Predictions of a model fitted to DFT for materials that may not exist

ML-DFT (r2SCAN) gives PbTc on amorphous SiO2 (remark: a learned potential made the glass) a unrelaxed work of separation of 0.06 J/m².